# Predictions of a model fitted to DFT for possibly hypothetical materials (not first-principles results)

| Formula | Symmetry | Theory | Remark | Result |
|---|---|---|---|---|
| sodium cobalt hafnium oxide (Na₄CoHfO₆) | C2 | ML-r2SCAN+U | - | hole mass 5 m_e |
| non-crystalline B₂₆.₆Al₂₀.₉O₁₅.₂N₃₇.₃ | - | ML-r2SCAN+rVV10 | a learned potential made the glass | density 2.7 g/cm³ |
| cesium scandium aluminum fluoride (Cs₃Sc₂AlF₁₂) | P1̄ | ML-r2SCAN | - | estimated band gap 7.1 eV |
| non-crystalline Sc₃₀.₅Bi₄.₃Hf₄.₃O₆₀.₉ | - | ML-r2SCAN with HSE06's shift | a learned potential made the glass; this method failed a lab check | estimated Tauc gap 4.4 eV |